Estimates, from a fitted model

For each compound: ML-estimated formation enthalpy [eV/atom]; ML-estimated Young's modulus [GPa]; ML-estimated shear modulus [GPa]
Sn8Te9: -0.30, 58, 21
LiKSnF₆: -2.97, 41.2, 17
BaW₃O₁₀: -2.43, 107, 42
TiRh2Si: -0.95, 246, 90
BaMg: -0.09, 24.6, 10
Cu₀.₇₆Fe₀.₂₄O: -1.03, 100, 37
Pr₀.₅Nd₀.₅CoO₂.₉₈₂: -2.56, 213, 90
NbEr₂: -0.01, 73, 28